Surrogate-model predictions

| Crystal | Space group | System | Functional | Remark | Result |
|---|---|---|---|---|---|
| zinc-blende GaAs | F-43m | substitutional tungsten on the gallium site complexed with substitutional phosphorus on the arsenic site | ML-HSE06 | shallow levels aren't counted | transition level below conduction band (+3/+2) 1.3 eV |
| wurtzite BeO | - | Zr_i diffusion, charge state +2 | ML-predicted HSE06 | - | migration barrier 1.98 eV |
| 4H-SiC | - | manganese at an interstitial site complexed with a carbon self-interstitial | ML-HSE06 | - | binding energy (positive if they attract) (C_i(+1) + Mn_i(+2) → C_i–Mn_i(+3)) 0.9 eV |
| anatase TiO2 | - | iron at an interstitial site complexed with a titanium vacancy | estimated HSE06 | shallow levels aren't counted | transition level above valence band (+2/-1) 1.61 eV |
| SiGe | F-43m | vanadium migration by the interstitial mechanism, ordered zinc-blende, charge 0 | ML-estimated r²SCAN | - | migration barrier 1.34 eV |
| alpha-Al2O3 | R-3c | Si on Al's site next to Ta on Al's site | surrogate HSE06 | - | binding energy (positive if they attract) (Si_Al(-1) + Ta_Al(0) → Si_Al–Ta_Al(-1)) 1.77 eV |
| rhombohedral YOF | - | Mn_i diffusion, charge state +2 | surrogate r²SCAN | - | migration barrier 2.06 eV |
| beta-Si3N4 | - | substitutional strontium on the silicon site complexed with substitutional boron on the silicon site | ML-estimated HSE06 | shallow levels aren't counted | transition level above valence band (-1/-2) 2.24 eV |
| Si-I | - | nickel at an interstitial site complexed with a substitutional sulfur impurity | ML-predicted HSE06 | - | binding energy (positive if they attract) (between neutral defects) 0.43 eV |
| cubic Y2O3 | - | hydrogen at an interstitial site complexed with substitutional indium on the yttrium site | ML-HSE06 | - | binding energy (positive if they attract) (In_Y(-1) + H_i(-1) → In_Y–H_i(-2)) -0.13 eV |
| bixbyite In2O3 | Ia-3 | substitutional niobium on the indium site complexed with substitutional nitrogen on the oxygen site | ML-estimated HSE06 | - | binding energy (positive if they attract) (between neutral defects) 2.02 eV |
| ZnSe | F-43m | Te migration by the vacancy mechanism, zinc-blende, on Se's site, paired with a vacancy of Se, charge +2 | ML-estimated HSE06 | - | migration barrier 1.85 eV |
| zinc-blende ZnTe | - | Ga_i diffusion, charge state -1 | ML-estimated HSE06 | - | migration barrier 0.9 eV |
| bcc Mo | - | molybdenum-vacancy-assisted migration of molybdenum-site iodine | ML-r²SCAN | - | migration barrier 1.64 eV |
| GaN | P63mc | P migration by the vacancy mechanism, wurtzite, on N's site, paired with a vacancy of N, charge +3 | ML-predicted r²SCAN | - | migration barrier 3.06 eV |
| h-BN | P6_3/mmc | copper at an interstitial site complexed with substitutional carbon on the boron site | estimated HSE06 | - | binding energy (positive if they attract) (C_B(0) + Cu_i(-1) → C_B–Cu_i(-1)) 1.4 eV |
| periclase (MgO) | - | magnesium vacancy complexed with substitutional silver on the magnesium site | ML-estimated HSE06 | - | binding energy (positive if they attract) (between neutral defects) 1.04 eV |
| wurtzite AlN | - | carbon at an interstitial site complexed with substitutional oxygen on the nitrogen site | estimated HSE06 | - | binding energy (positive if they attract) (O_N(+1) + C_i(-1) → O_N–C_i(0)) 1.58 eV |
| rock-salt ZrN | - | nitrogen-vacancy-assisted migration of nitrogen-site strontium | ML-estimated r²SCAN | - | migration barrier 3.53 eV |
| HfZrO4 | Pc | substitutional silicon on the hafnium site complexed with substitutional copper on the zirconium site, atomically ordered alloy | ML-estimated HSE06 | - | binding energy (positive if they attract) (Fermi level at the host's own trapped hole's level) 0.7 eV |
| zircon-type HfSiO4 | - | silicon vacancy complexed with substitutional yttrium on the hafnium site | ML-estimated HSE06 | - | binding energy (positive if they attract) (Fermi level at mid-gap) -1.14 eV |
| zinc-blende GaSb | - | substitutional chlorine on the antimony site complexed with substitutional aluminum on the gallium site | ML-estimated HSE06 | - | binding energy (positive if they attract) (Al_Ga(0) + Cl_Sb(+1) → Al_Ga–Cl_Sb(+1)) 0.31 eV |
| cubic diamond (C) | - | cobalt at an interstitial site complexed with a substitutional bismuth impurity | ML-HSE06 | - | binding energy (positive if they attract) (Bi_C(+1) + Co_i(+1) → Bi_C–Co_i(+2)) -1.08 eV |
| InGaZnO4 | P2/m | indium self-interstitial complexed with a gallium-on-zinc antisite, atomically ordered alloy | ML-HSE06 | - | binding energy (positive if they attract) (Ga_Zn(+1) + In_i(+3) → Ga_Zn–In_i(+4)) -1.38 eV |